Formula & Space group & Theory & Vibrational contribution to the free energy at 50 K [meV atom⁻¹] \\
\hline
Al2CaHfO6 & Ima2 & ML-r2SCAN meta-GGA & 76 \\